# Estimates from a network trained on simulations for possibly hypothetical materials (not first-principles results)

Calculations on HgVF7 (mercury vanadium fluoride) [P2_1/m, no. 11] with ML-r²SCAN yield a band center of the strongest IR absorption of 586 cm⁻¹. With ML-r²SCAN, we obtain for ZnMo2O7 (zinc molybdenum oxide) [P2_1, no. 4] a band center of the strongest IR absorption of 751 cm⁻¹. Calculations on Ta3In2Te5 [I-43m] with ML-r²SCAN yield a band center of the strongest IR absorption of 151 cm⁻¹. Calculations on Rb2YAcO4 (rubidium yttrium actinium oxide) [P2/m, no. 10] with ML-r²SCAN yield a band center of the strongest IR absorption of 200 cm⁻¹. Calculations on O7 Se1 Te1 Zn2 [P2_1, no. 4] with ML-r²SCAN yield a band center of the strongest IR absorption of 766 cm⁻¹. Calculations on As2 Ge2 P1 Se3 Si1 [Pnna, no. 52] with ML-r²SCAN+rVV10 and r²SCAN yield a band center of the strongest IR absorption of 377 cm⁻¹. With ML-r²SCAN+rVV10 and r²SCAN, we obtain for CsCu2BrCl2 [P21/m] a band center of the strongest IR absorption of 181 cm⁻¹. Calculations on Cs2AgTaS4 (cesium silver tantalum sulfide) [Fddd, no. 70] with ML-r²SCAN+rVV10 and r²SCAN yield a band center of the strongest IR absorption of 401 cm⁻¹. With ML-r²SCAN, we obtain for SrClF (strontium chloride fluoride) [P4/nmm, no. 129] a band center of the strongest IR absorption of 222 cm⁻¹. With ML-r²SCAN+U and HSE06, we obtain for CaNa3O9 (calcium sodium oxide) [Cc, no. 9] a band center of the strongest IR absorption of 729 cm⁻¹. With ML-r²SCAN+U and HSE06, we obtain for O8 Rb1 S2 V1 [P-3, no. 147] a band center of the strongest IR absorption of 1011 cm⁻¹. Calculations on Ga8 Mg5 S6 Te7 [R3m, no. 160] with ML-r²SCAN+rVV10 and r²SCAN yield a band center of the strongest IR absorption of 281 cm⁻¹. With ML-r²SCAN+U and PBEsol+U, we obtain for Ca1 O6 Sr1 Te1 [P312, no. 149] a band center of the strongest IR absorption of 491 cm⁻¹. Calculations on Pr3FeO6 (praseodymium iron oxide) [Cmc2_1, no. 36] with ML-r²SCAN+U and HSE06 yield a band center of the strongest IR absorption of 319 cm⁻¹. Calculations on BiHgO2 [C2/m] with ML-r²SCAN yield a band center of the strongest IR absorption of 280 cm⁻¹. Calculations on CuTi2O5 (copper titanium oxide) [C2/m, no. 12] with ML-r²SCAN+U and HSE06 yield a band center of the strongest IR absorption of 416 cm⁻¹. With ML-r²SCAN+rVV10 and r²SCAN, we obtain for Tl2CdI4 (thallium cadmium iodide) [I-42m, no. 121] a band center of the strongest IR absorption of 91 cm⁻¹. Calculations on Ga2 I1 Nd1 S4 [P4/mmm, no. 123] with ML-r²SCAN yield a band center of the strongest IR absorption of 261 cm⁻¹. Calculations on SrGeOSe2 [P212121] with ML-r²SCAN yield a band center of the strongest IR absorption of 729 cm⁻¹. Calculations on LuNbO3 (lutetium niobium oxide) [Pnma, no. 62] with ML-PBEsol+U yield a band center of the strongest IR absorption of 501 cm⁻¹. With ML-r²SCAN+rVV10 and r²SCAN, we obtain for In2 Se2 Sr1 Te2 [Cccm, no. 66] a band center of the strongest IR absorption of 159 cm⁻¹. Calculations on Cd1 F6 Si1 [R-3, no. 148] with ML-r²SCAN yield a band center of the strongest IR absorption of 749 cm⁻¹. With ML-r²SCAN, we obtain for Cr3 Ga2 S12 Se2 Sn3 Sr6 [I-42m, no. 121] a band center of the strongest IR absorption of 221 cm⁻¹. Calculations on CsMnO4 (caesium permanganate) [Pnma, no. 62] with ML-r²SCAN yield a band center of the strongest IR absorption of 955 cm⁻¹. Calculations on Cs2RbAl3F12 (cesium rubidium aluminum fluoride) [R-3m, no. 166] with ML-r²SCAN yield a band center of the strongest IR absorption of 589 cm⁻¹. With ML-r²SCAN+U and HSE06, we obtain for Fe4O3(TaO4)2 [P-1] a band center of the strongest IR absorption of 500 cm⁻¹. Calculations on Br3 C6 Cs2 N6 Na1 [P6_3/mmc, no. 194] with ML-r²SCAN yield a band center of the strongest IR absorption of 2311 cm⁻¹. Calculations on As1 S3 Sb1 Si3 [P-4, no. 81] with ML-r²SCAN+rVV10 and r²SCAN yield a band center of the strongest IR absorption of 475 cm⁻¹. With ML-r²SCAN, we obtain for Na2 O6 P2 [P2_1/m, no. 11] a band center of the strongest IR absorption of 1068 cm⁻¹. With ML-r²SCAN+U and HSE06, we obtain for Ac1 Mn1 O6 Te1 [C2/c, no. 15] a band center of the strongest IR absorption of 486 cm⁻¹. With ML-r²SCAN, we obtain for N2 O6 Zn1 [C2/c, no. 15] a band center of the strongest IR absorption of 1388 cm⁻¹. With ML-r²SCAN, we obtain for Ba2 O6 P1 Sb1 [Fm-3m, no. 225] a band center of the strongest IR absorption of 558 cm⁻¹.